Machine-learned estimates follow: all values approximate what the named method would give, and none is a calculation or measurement. Some random noise has been added.

In ML-estimated r2SCAN+rVV10, the relaxed work of separation (impurity left on the energetically preferred surface) associated with a layer of Os(0001) on a substrate of TaN(10-11) (ε-TaN type) with 6.3 atoms of Cl per square nanometre sandwiched between them (remark: this method has passed no lab check, and failed one on pairs that react) is 0.54 J m⁻².
[ML-estimated r2SCAN+rVV10] The separation energy per unit area (after relaxation, impurity kept on the side that minimizes the energy) for the interface between Bi(0001) and anti-rutile-type Ti2N(101) containing an amount of Cl equivalent to 0.57 ML (remark: this method has passed no lab check, and failed one on pairs that react) is 0.72 J m⁻².
At the ML-estimated r2SCAN+rVV10 level, the relaxed separation work (lower of the values for leaving the impurity on the film or on the substrate) for Zn(0001) on molybdenum disilicide-type MoSi2(110) with 2.8e14 atoms/cm² of H trapped beneath the film (remark: this method has passed no lab check, and failed one on pairs that react) is about 1.68 J m⁻².
Evaluating the interfacial work of separation (both surfaces relaxed, impurity retained by the one that binds it more strongly) for a layer of Mg(0001) on a substrate of rock salt-type MgO(001) with 11.4 atoms of Mn per square nanometre sandwiched between them (remark: this method failed a lab check: a work of adhesion's change between two substrates) with ML-estimated r2SCAN+rVV10 gives 1.12 J m⁻².
